Surrogate-model predictions

compound & space group & system & theory & remark & result \\
\hline
HfO2 & Pca21 & one N atom in place of a host O atom adjacent to a single O vacancy & ML-estimated HSE06 & - & binding energy associated with N_O(-1) + v_O(0) → N_O–v_O(-1) 0.12 eV \\
α-Al2O3 & R-3c & fluorine atom occupying an oxygen site paired with an extra, interstitial chromium atom & ML-HSE06 & shallow levels aren't counted & transition level above valence band (+1/0) 6.62 eV \\